Machine-learning estimates for possibly hypothetical materials (not first-principles results):

Q: What does ML-r²SCAN+rVV10 give for Ba$_{7}$Se$_{5}$S in #5?
A: The predicted band-gap energy is 0.00 eV.

Task: estimate the ML-r2SCAN result for TmLaS$_{3}$ in #62 (remark: 4f levels left out).
Answer: predicted band-gap energy 1.72 eV

Q: What does ML-TASK give for VMgCuO$_{4}$ in #63?
A: The predicted band-gap energy is 1.32 eV.

Task: estimate the ML-r2SCAN result for Sc2AgIn5 in Pbam.
Answer: predicted band-gap energy 0.00 eV

Task: estimate the ML-r²SCAN+rVV10 result for Tl$_{2}$Ca in #191.
Answer: predicted band-gap energy 0.00 eV

Q: What does ML-r2SCAN give for AmY$_{3}$Ge$_{3}$ in #161?
A: The predicted band-gap energy is 0.00 eV.

Q: What does ML-r2SCAN give for Ti2Rh3 in P21/m?
A: The predicted band-gap energy is 0.00 eV.

Task: estimate the ML-r²SCAN+rVV10 result for KLa3In6Hg2S16 in P21/c.
Answer: predicted band-gap energy 1.92 eV

Q: What does ML-r2SCAN give for Li$_{8}$YTaGe$_{2}$Mo$_{4}$Pd$_{2}$ in #10?
A: The predicted band-gap energy is 0.00 eV.

Task: estimate the ML-r2SCAN result for RbSmC$_{2}$O$_{6}$ in #15 (remark: 4f levels left out).
Answer: predicted band-gap energy 4.93 eV

Q: What does ML-r2SCAN give for Y$_{5}$Cu$_{2}$Te$_{6}$Au$_{3}$Se$_{4}$ in #160?
A: The predicted band-gap energy is 0.69 eV.

Q: What does ML-r2SCAN give for Fe$_{2}$Na$_{3}$H$_{9}$ in #194?
A: The predicted band-gap energy is 0.47 eV.